# Estimates from a network trained on simulations for real and hypothetical materials (not simulated directly)

crystal, symmetry, system, method, remark, result
orthorhombic CrCo2Bi, "Pmma, No. 51", -, ML-r²SCAN+rVV10, -, predicted bandgap energy 0.0 eV
amorphous S83La17 oxynitride with 28% N, -, -, ML-r2SCAN, a learned potential made the glass, predicted gap with tail states 3.0 eV
Hf7TcO16, C2/c, -, ML-HSE06, -, predicted bandgap energy 3.5 eV
amorphous (SiO2)0.895(Ta2O5)0.105, -, -, ML-r2SCAN, a learned potential made the glass, predicted gap with tail states 4.4 eV
tetragonal Ti3PdSc4, "P4/mmm, No. 123", -, ML-r2SCAN, -, unscreened plasma frequency 2.3 eV
monoclinic SrMgSb, "P21/c, No. 14", -, ML-r2SCAN, -, shear modulus μ 22 GPa
crystalline Nb3VC4 on amorphous ZrO2, -, -, ML-r2SCAN, a learned potential made the glass; this method failed a lab check, WF_eff 4.1 eV
orthorhombic Sr2NbWN5(310) surface, "Cmc21, No. 36", -, ML-r2SCAN, -, surface energy per unit area 1.1 J/m2
Sr2ZnTeO6, C2/m, (001) surface, ML-r2SCAN, -, ionization energy 5.3 eV
fcc Pd, -, dilute limit of Sb doping, ML-r2SCAN, -, solution energy E_sol (elemental solute reference) -1.7 eV
film of Au (111) on LaGaO3 (120) (orthorhombic perovskite structure), -, -, ML-r²SCAN+rVV10, this method failed a lab check, W_sep 0.8 J/m2
Tb4Ho6Nb2Si5Ni3, P21/m, -, ML-r2SCAN, 4f levels left out, predicted bandgap energy 0.0 eV